Neural-network predictions for materials that may not exist.

ML-r2SCAN with HSE06's shift run on amorphous Ge₁₅Si₁₃As₃₇Se₃₅ (at.%) (remark: a learned potential made the glass; this method failed a lab check) finished: predicted Tauc optical gap = 1.23 eV